Estimated by a model fitted to DFT

Calculations on P63/mmc Ti(10-10) on Pnma Ni2Si(100) with ML-estimated r2SCAN+rVV10 yield a work of separation (WoS) of 4.9 J m⁻².

Calculations on a film of TiAl(101) on tugarinovite-structured WO2(111) with ML-estimated r2SCAN+rVV10 (remark: this method has passed no lab check, and failed one on pairs that react) yield an interfacial cleavage energy of 3 J m⁻².